ML-r2SCAN predicts that Nb2VRh5 (Pbam) has a plasma frequency of 3.08 eV.

ML-r2SCAN, from the Fermi surface predicts that Zr₈Ge₂C₇ (R3̄m, No. 166) has a mean plasma frequency of 3.48 eV.

ML-r2SCAN gives Co2Be2B (P-3m1) a plasma frequency of 4.74 eV.

ML-r2SCAN predicts that Ga₂La₂B₄P (P4/mmm, No. 123) has a plasma frequency of 4.09 eV.

ML-r2SCAN gives intermetallic Ti₂Ta₅ (I4/mmm, No. 139) a plasma frequency of 5.33 eV.

ML-r2SCAN+rVV10 predicts that intermetallic Ba₁₂Pt₅Bi (C2/m, No. 12) has a plasma frequency of 1.81 eV.

ML-r2SCAN predicts that intermetallic SrCo₆Ga₆ (Immm, No. 71) has a plasma frequency of 3.26 eV.

ML-r2SCAN gives CuAg12Au5 (C2/m) a plasma frequency of 7.61 eV.

ML-r2SCAN gives Sc₄S₃ (scandium sulfide) (Cmmm, No. 65) a plasma energy in r2SCAN of 3.08 eV.

ML-r2SCAN predicts that intermetallic Ti₆TlBi (Amm2, No. 38) has a plasma frequency of 1.62 eV.

ML-r2SCAN+rVV10 gives Cs₃AuCl (cesium gold chloride) (P2₁/m, No. 11) a plasma frequency of 1.44 eV.

ML-r2SCAN predicts that Pd₅InGe (palladium indium germanide) (P4/mmm, No. 123) has a plasma frequency of 5.15 eV.